## ZrN in Fm-3m, (100) surface
ML-RPBE results
RPBE adsorption energy of S: -1.39 eV

## ordered PbHf$_{0.8}$Zr$_{0.2}$O$_{3}$ in R$\bar{3}$
ML-r²SCAN results
remark: without LO-TO splitting
top zone-centre optical mode: 792 1/cm

## Tl$_{3}$La/amorphous ZrO$_{2}$ stack
ML-r²SCAN results
remark: a learned potential made the glass
unrelaxed work of separation: 1.89 J/m^2

## Bi$_{2}$MnO$_{4}$ in Imm2
ML-HSE06 results
static dielectric constant: 28.2

## MgSiIrOsO$_{7}$ in P3
ML-r2SCAN+rVV10 results
E$_{f}$: -1.86 eV/atom

## amorphous SiO$_{2}$/HfO$_{2}$ with a mixed-oxide dipole layer (50% P, 50% Zr)
ML-r²SCAN results
remark: a learned potential made the glass; this method failed a lab check; the HfO2 is largely crystalline
ΔVt: -0.293 V

## CaAu2Ge3 in C2/m, (20-1) surface
ML-RPBE results
RPBE adsorption energy of O: -0.27 eV

## Y$_{4}$C$_{5}$(010) [Pbam]/LiAlSi(110) [F$\bar{4}$3m]
ML-r2SCAN+rVV10 with HSE06 band edges results
remark: this method failed a lab check
electron injection barrier: 0.21 eV

## Li$_{6}$PS$_{5}$At in Cc, missing P atom (VP), Δμ at the growth limit of lowest defect ΔH$_{f}$
ML-r2SCAN with HSE06 band edges results
remark: further charges may be stable
midgap formation energy: 2.46 eV

## Fm-3m TaC(100) on I41/amd ZrSiO4(110)
ML-r2SCAN+rVV10 results
remark: this method failed a lab check
interface separation energy: 1.03 J/m^2

## Sr$_{2}$MnF$_{6}$ in P4$_{2}$/mnm, calculated at 300 K
ML-r2SCAN+U results
isotopically pure lattice thermal conductivity: 2.32 W/(m K)

## Si$_{3}$GeN in P2$_{1}$/m
ML-r²SCAN results
incompressibility: 91 GPa